# Values estimated by a neural network for real and hypothetical materials

With ML-r2SCAN with HSE06 band edges, we obtain for O at the N position (O_N) in GaAl3N4 (space group #215) (in the growth that favours it most) (remark: further charges may be stable) a midgap formation energy of 0.31 eV.
With ML-r2SCAN with hybrid band edges, we obtain for Tb0.9Y0.1O1.5 on a single-layer MoS2 substrate (remark: a learned potential made the glass; this method failed a lab check; 4f levels left out) a conduction band discontinuity (Tb0.9Y0.1O1.5 minus MoS2) of 3.30 eV.
Calculations on CuV2O7 (space group P21) with ML-r2SCAN+U yield an average electron effective mass of 4.3 m_e.
Calculations on Zr0.6Ca0.4O1.6 on a GaN substrate with ML-r2SCAN with hybrid band edges (remark: a learned potential made the glass; this method failed a lab check) yield a conduction band discontinuity (Zr0.6Ca0.4O1.6 minus GaN) of 1.67 eV.
With ML-r2SCAN, we obtain for amorphous Mo57Ta19B24 (remark: a learned potential made the glass) a material density of 10.82 g/cm3.
Calculations on Br-doped Ni at 450 K with ML-r2SCAN yield a free energy of grain boundary segregation of -1.30 eV.
Calculations on AM-2 (K2TiSi3O9·H2O) with ML-r2SCAN yield an E_f of -2.65 eV per atom.
Calculations on Sr2MgClO2F (space group #44) with ML-r2SCAN yield a valence-band hole effective mass of 1.97 m_e.
With ML-r2SCAN, we obtain for a PdNi4Ga(201) slab (space group #65) a vacuum work function of 4.78 eV.
Calculations on amorphous 80ZnO–20TiO2 (mol%) with ML-r2SCAN+rVV10 (remark: a learned potential made the glass) yield a material density of 5.22 g/cm3.
Calculations on Sr2In3N2 (space group #10) with ML-r2SCAN yield an E_f of -0.52 eV per atom.
With ML-r2SCAN+rVV10, we obtain for an YF3(010)/PtSb(10-10) junction (remark: this method failed a lab check) an ideal work of separation (W_sep) of 0.33 J/m².
With ML-r2SCAN+rVV10, we obtain for Sr2BiCuS5 (space group #36) an estimated VBM–CBM gap of 0.00 eV.
Calculations on Sb at the Sn position (Sb_Sn) in Sn2SeO3 (space group #63) with ML-r2SCAN with HSE06 band edges (remark: further charges may be stable) yield a (+1/0) donor level above the valence band of 1.47 eV.
Calculations on a Sr2RuGaN(100) slab (space group #123) with an ML model of the study of adsorption in HSE06 (starting from r2SCAN+rVV10's structures) yield an E_ads of CO (HSE06) of -1.66 eV.
With ML-r2SCAN with HSE06 band edges, we obtain for Mo on top of AlGaN2(10-10) (remark: this method failed a lab check) an n-type Schottky barrier of 1.79 eV.
With ML-r2SCAN+rVV10, we obtain for amorphous 35.8Sc2O3–30.8Al2O3–33.3HfO2 (mol%) (remark: a learned potential made the glass) an E of 144 GPa.
With ML-HSE06 + SOC, we obtain for the junction between Ga0.5In0.5Sb and Al0.25In0.75As, (001) orientation, at the in-plane lattice constant of InP (remark: this method failed a lab check) a valence band lineup (In0.5Ga0.5Sb measured from In0.75Al0.25As) of 1.11 eV.
With ML-r2SCAN with HSE06's shift, we obtain for a-Si0.45Al0.42Y0.13O0.845N0.587 (remark: a learned potential made the glass; this method failed a lab check) an estimated optical band gap (Tauc) of 4.86 eV.
Calculations on GaPoO4 (space group #141) with ML-vdW-DF-cx yield an E_f of -1.17 eV per atom.
With ML-r2SCAN+rVV10 with HSE06 band edges, we obtain for Fm-3m BaS(100) on Immm CsS(011) a valence band lineup (BaS measured from CsS) of -0.47 eV.
Calculations on K3LiCe2Se6 (space group #12) with ML-r2SCAN+rVV10 yield a valence-band hole effective mass of 3.5 m_e.
Calculations on RuAl on AlN(10-10) with ML-r2SCAN yield an areal energy density of the interface of 2.54 J/m².
With ML-r2SCAN, we obtain for PtGa (space group #62) an intrinsic resistivity at 300 K of 11.6 micro-ohm cm.